None of the values below was calculated or measured; each is a machine-learned estimate of what the named method would yield. Some random noise has been added.

Estimated segregation energy (final minus initial energy as the dopant leaves the semiconductor interior for the best interface site) for IrGe on Si(111) with an interstitial Zn atom at the interface (remark: an idealized interface) (surrogate r2SCAN): -2.4 eV.
As for interstitial B added to a dopant-vacancy complex of composition As4V in silicon (remark: all defects neutral), the incremental interstitial binding energy with surrogate HSE06 comes out at about 3.37 eV.
What does surrogate HSE06 give for the interstitial binding energy (relative to the existing neutral cluster and a distant neutral interstitial, positive if bound) of the vacancy-centred N3V cluster in Si after capturing the B_i defect? 3.08 eV.
In surrogate HSE06, the neutral-pair binding energy (positive when the pair is more stable than its separate neutral parts) associated with the first-neighbour pair formed by Be at a site normally held by Ge and a single Ta atom replacing Ge in SiGe (F-43m) is 1.0 eV.
If you need the pair binding energy (neutral charge states, negative if unbound) for a defect pair in zinc-blende GaSb with Ru occupying one Ga site next to the S-on-Sb substitution, surrogate HSE06 gives 1.0 eV.
Using surrogate r2SCAN, we find that the energy of segregation (dopant at the optimal interface site minus dopant in the semiconductor) for the Be-on-Ge substitution at the interface of Nb on Ge(111) (remark: an idealized interface) is about -0.9 eV.
The surrogate r2SCAN+rVV10 value of the interfacial work of separation (both surfaces relaxed, impurity retained by the one that binds it more strongly) for a film of Cu(111) on RuO2(100) (rutile structure) with B at 0.35 monolayer coverage at the interface (remark: this method has passed no lab check, and failed one on pairs that react) is 1.4 J/m².
Note on the 1NN complex of substitutional Se with Nb at an interstitial site in germanium: neutral-pair binding energy (positive when the pair is more stable than its separate neutral parts) with surrogate HSE06 is 1.69 eV.
Evaluating the best-site segregation energy (interface minus semiconductor interior) for an extra Nb atom between lattice sites at the plane of contact between ZrSi2 and SiGe(001) (remark: an idealized interface) with surrogate r2SCAN gives -1.7 eV.
Evaluating the binding energy (cost of moving the two defects far apart, all species neutral) for Cd occupying one Ti site and the Ta_i defect on neighbouring sites in SrTiO3 with surrogate HSE06 gives 5.2 eV.
The surrogate HSE06 value of the neutral-pair binding energy for a single Pt atom replacing Mg and a single Au interstitial side by side in MgO is 5.6 eV.
For the first-neighbour pair formed by interstitial Pd and Y substituting for Al in α-Al2O3 (remark: all defects neutral), the pairwise binding energy at the surrogate HSE06 level of theory is 1.24 eV.
